A machine-learned model estimated all of the following values to approximate the stated functional; they are not calculations or measurements. Some random noise has been added.

The value we adopt for the ML-DFT-r2SCAN work of separation (relaxed, with the impurity staying on whichever surface gives the lower energy) of La(001) bonded to A-type sesquioxide-type La2O3(0001) with an amount of Mn equivalent to 1 ML in between (remark: not checked against measurements) is 0.5 J/m2.
Within the ML-DFT-r2SCAN approximation, the relaxed interfacial work of separation for the Ir(001)/rutile-type IrO2(110) junction incorporating 1.1e15 B atoms per square centimetre (remark: not checked against measurements) takes the value 2.68 J/m2.
Entry for the Cr(110)/rock salt-type VC(001) junction incorporating S at 0.67 monolayer coverage (remark: this method has passed no lab check, and failed one on pairs that react): ML-r2SCAN+rVV10 relaxed work of adhesion = 0.6 J/m2.
Going by ML-DFT-r2SCAN, the work of separation (relaxed separated slabs minus the joined interface, per unit area, with the impurity on its preferred side) for In(101)/TaN-terminated ε-Fe2N-type Ta2N(-12-11) with an amount of Cl equivalent to 0.82 ML between film and substrate (remark: not checked against measurements) should be 0.0 J/m2.
Note that the ML-DFT-r2SCAN relaxed adhesion energy (work per area to split the interface, minimized over which surface keeps the impurity) for Ni(001)/rutile-type RuO2(110) with S at an areal density of 11.5 nm^-2 between film and substrate (remark: not checked against measurements) is 0.29 J/m2.
ML-r2SCAN+rVV10 work of adhesion (energy per area to part the interface into relaxed surfaces, leaving the impurity where the energy is lower) for the Sn(100)/Hf-terminated aluminium diboride-type HfB2(0001) boundary decorated with 8.8e14 atoms/cm² of S (remark: this method has passed no lab check, and failed one on pairs that react): 0.7 J/m2.
In the ML-DFT-r2SCAN description of the Cr(110)/rock salt-type VC(001) junction incorporating 10.4 atoms of P per square nanometre (remark: not checked against measurements), the work of adhesion (energy per area to part the interface into relaxed surfaces, leaving the impurity where the energy is lower) is about 0.9 J/m2.
For the Ir(111)/monazite-type LaPO4(001) interface with O at 7.6 atoms per nm² (remark: not checked against measurements), the separation energy per unit area (after relaxation, impurity kept on the side that minimizes the energy) at the ML-DFT-r2SCAN level of theory is 0.3 J/m2.
The relaxed work of adhesion for rock salt-type ZrN(001) coated with Sn(100), with 1.1e15 atoms/cm² of S at the boundary (remark: not checked against measurements), according to ML-DFT-r2SCAN, is 0.25 J/m2.
The ML-DFT-r2SCAN value of the work of separation after relaxation for Fe(110) on Zr-terminated aluminium diboride-type ZrB2(0001) with 11.5 O atoms per square nanometre where the two meet (remark: not checked against measurements) is 0.83 J/m2.
The separation energy per unit area (after relaxation, impurity kept on the side that minimizes the energy) for the interface between Ga(010) and SiC(11-20) (4H type) containing Mg at 14.0 atoms per nm² (remark: not checked against measurements), according to ML-DFT-r2SCAN, is about 1.8 J/m2.
The entry for the In(101)/B-type pentoxide-type Ta2O5(111) junction incorporating F impurities at 4.0e14 cm⁻² (remark: this method failed a lab check: a work of adhesion's change between two substrates) records the ML-r2SCAN+rVV10 relaxed separation work (lower of the values for leaving the impurity on the film or on the substrate) as 1.1 J/m2.
Density functional theory with ML-r2SCAN+rVV10 puts the relaxed work of adhesion for a film of W(110) on SiO2(111) (α-cristobalite type) with a sheet density of 2.9e14 P atoms per cm² at the interface (remark: this method failed a lab check: a work of adhesion's change between two substrates) at 0.5 J/m2.
Within ML-DFT-r2SCAN, the film-substrate work of separation (including relaxation, with the impurity remaining on the surface where it is more stable) for an interface holding S at 12.3 atoms per nm² between Ir(111) and HfO2(110) (polar orthorhombic hafnia type) (remark: not checked against measurements) comes to 0.4 J/m2.
The ML-DFT-r2SCAN functional places the relaxed separation energy per unit area for W(110)/CrB-type NbB(010) with 1.1e15 H atoms per square centimetre between film and substrate (remark: not checked against measurements) at about 3.58 J/m2.
